a ThN(100) contact on ZrOS(110) was studied in ML-r²SCAN+rVV10 with HSE06 band edges (remark: this method failed a lab check), where its electron barrier equals 0.6 eV. Within ML-r²SCAN+rVV10 with HSE06 band edges, a Nb$_{5}$Se$_{4}$(110) contact on MgAl$_{2}$O$_{4}$(100) (remark: this method failed a lab check) is found to have an electron barrier of 2.7 eV. Within ML-r²SCAN+rVV10 with HSE06 band edges, I41md NbP(001) on Fd-3m C(100) (remark: this method failed a lab check) is found to have an electron barrier of 4.3 eV. Pnma PtSi(101) on I222 Ag2BaSnSe4(010) was studied in ML-r²SCAN+rVV10 with HSE06 band edges (remark: this method failed a lab check), where its electron barrier equals 0.9 eV. Within ML-r²SCAN+rVV10 with HSE06 band edges, Fm-3m ScS(100) on Cmc21 ZrGeTe4(010) (remark: this method failed a lab check) is found to have an electron barrier of 0.3 eV. Within ML-r²SCAN+rVV10 with HSE06 band edges, Fm-3m Cu(110) on P-31m CaSb2O6(11-20) (remark: this method failed a lab check) is found to have an electron barrier of 1.3 eV. Within ML-r²SCAN+rVV10 with HSE06 band edges, an Al(110) contact on MnTiO$_{3}$(0001) (remark: this method failed a lab check) is found to have an electron barrier of 0.8 eV. an Al(100) contact on Ca$_{2}$Si(001) was studied in ML-r²SCAN+rVV10 with HSE06 band edges (remark: this method failed a lab check), where its electron barrier equals 0.5 eV. Within ML-r²SCAN+rVV10 with HSE06 band edges, an Al(110) contact on MgAl$_{2}$Se$_{4}$(0001) (remark: this method failed a lab check) is found to have an electron barrier of 0.4 eV. Within ML-r²SCAN+rVV10 with HSE06 band edges, P63/mmc Pt2Si3(0001) on F-43m AlSb(100), fit 4 (remark: this method failed a lab check) is found to have an electron barrier of 1.1 eV. Within ML-r²SCAN+rVV10 with HSE06 band edges, an YZn(111) contact on ZrSe$_{2}$(0001) (remark: this method failed a lab check) is found to have an electron barrier of 0.2 eV. Within ML-r²SCAN+rVV10 with HSE06 band edges, an YSe(100) contact on Pb$_{2}$O$_{3}$(10$\bar{1}$) (remark: this method failed a lab check) is found to have an electron barrier of 0.2 eV.